A fitted model's guesses for materials that may not exist

Within ML-r²SCAN+D3, melt-quenched amorphous Ge–Si–Se (61 at.% Ge, 13 at.% Si and 26 at.% Se) (remark: a learned potential made the glass) is found to have a predicted gap without tail states of 1.34 eV.
the orthorhombic perovskite-type YAlO3(001)/Fe(110) interface was studied in ML-r²SCAN+rVV10 with HSE06 band edges, where its n-SBH equals 3.18 eV.
Within ML-r²SCAN+rVV10, the (01-12) face of ordered Mg0.5Zn0.5O [R-3m, #166] is found to have a valence band maximum below the vacuum level of 6.00 eV.
Ho2Ti3Si4 [P4_12_12, #92] was studied in ML-DFT-r2SCAN (remark: 4f levels left out), where its predicted electronic band gap equals 0.00 eV.